Compound & Space group & Case & Functional & RPBE ΔE$_{ads}$(*H) [eV] \\
\hline
Co$_3$Si$_4$ & R$\bar{3}$ & (21$\bar{3}$1) facet & ML-RPBE & -0.30 \\